Machine-learning estimates, not calculations

| Formula | Space group | System | Functional | Remark | Result |
|---|---|---|---|---|---|
| C | Fd-3m | P substituting for C directly beside the Y-on-C substitution | surrogate HSE06 | - | binding energy for E_F pinned at the conduction band's bottom -0.27 eV |
| cubic InP | F-43m | one Be atom in an interstitial position in the first coordination shell of one Nb atom in place of a host In atom | ML-predicted HSE06 | shallow levels aren't counted | E(+3/+2) − E_VBM 0.04 eV |
| tetragonal SrTiO3 | I4/mcm | Cl_i defect next to Fe at a site normally held by Ti | ML-HSE06 | shallow levels aren't counted | CBM-referenced depth of ε(+3/+2) 3.01 eV |
| β-Ga2O3 | - | Li at a Ga site paired with interstitial Ga | estimated HSE06 | - | binding energy (positive if they attract) (Li_Ga(-2) + Ga_i(+3) → Li_Ga–Ga_i(+1)) 4.16 eV |
| 2H-WS2 | - | O_S substitutional defect adjacent to Si occupying one W site | ML-HSE06 | shallow levels aren't counted | ε(0/-1) referenced to the valence band edge 0.34 eV |
| 3C-SiC | - | I_Si bound to a nearest-neighbour Si vacancy in the -1 charge state | surrogate r2SCAN | - | diffusion barrier 4.57 eV |
| anatase TiO2 | - | Ta interstitial carrying total charge +5 | surrogate r2SCAN | - | migration energy 2.09 eV |
| wurtzite AlN | - | 1NN complex of the P-on-Al substitution with one Mo atom in place of a host Al atom | ML-HSE06 | - | complex binding energy, Mo_Al(+2) + P_Al(+2) → Mo_Al–P_Al(+4) -1.8 eV |
| θ-Al2O3 | - | single Al vacancy and S substituting for O on neighbouring sites | ML-predicted HSE06 | - | binding energy (positive if they attract) (between neutral defects) 5.12 eV |
| bulk hexagonal BN | - | N on B's site next to interstitial Li | surrogate HSE06 | - | binding energy (positive if they attract) (N_B(+1) + Li_i(+1) → N_B–Li_i(+2)) -1.12 eV |
| Ag | Fm-3m | Ta(Ag) diffusing via V(Ag), fcc | ML-predicted r2SCAN | - | hopping barrier for long-range diffusion 0.7 eV |
| monoclinic ZrO2 | - | Al_Zr-K_i pair | surrogate HSE06 | shallow levels aren't counted | transition level for +1/0 relative to the VBM 0.68 eV |